Estimated by a model fitted to DFT

monoclinic CuAl (001) on a cubic SrHg (100) substrate by estimated r²SCAN+rVV10 -> work of separation 2.2 J/m²
K(110) on HfO2(−111) (baddeleyite structure) by estimated r²SCAN+rVV10 (remark: this method failed a lab check: a work of adhesion's change between two substrates) -> work of separation 0.6 J/m²
cubic VH2 (111) on an α-Cr2O3 (0001) substrate by estimated r²SCAN+rVV10 (remark: this method failed a lab check: work of separation) -> work of separation 1.9 J/m²
Cmcm NiB(111) on Fm-3m AgCl(110) by estimated r²SCAN+rVV10 (remark: this method failed a lab check: work of separation) -> work of separation 1.2 J/m²
rhombohedral PdCoO2 (0001) on a cubic YZn (100) substrate by estimated r²SCAN+rVV10 -> work of separation 6.2 J/m²
skutterudite IrAs3 (110) on a cubic NaBr (100) substrate by estimated r²SCAN+rVV10 -> work of separation 0.4 J/m²
tetragonal MnPd (001) on a 1T-PtTe2 (0001) substrate by estimated r²SCAN+rVV10 -> work of separation 1.8 J/m²
rock-salt NiO (100) on a M'-GdTaO4 (001) substrate by estimated r²SCAN+rVV10 -> work of separation 1 J/m²